Formula; Symmetry; Functional; Remark; Result
In₀.₃₁₂₅Ga₀.₆₈₇₅As₀.₁₈₇₅Sb₀.₈₁₂₅–Ga₀.₄₃₇₅Al₀.₅₆₂₅Sb heterointerface, (001) orientation, at the in-plane lattice constant of GaSb; -; ML-HSE06+SOC; this method failed a lab check; hole barrier from the first layer into the second 0.21 eV
InPt₂Ba₃O₉; R3m; ML-r²SCAN, quasi-harmonic to first order; -; mean linear thermal expansion at 300 K by r2SCAN 10.2 10⁻⁶/K
Al0.375Ga0.625Sb/In0.1875Al0.8125As0.5625Sb0.4375 on In0.625Al0.375As(001); -; ML-HSE06+SOC; this method failed a lab check; hole barrier from the first layer into the second 0.67 eV
Pd3P on 4H-SiC(0001); -; ML-r2SCAN meta-GGA; -; interface energy 1.15 J/m²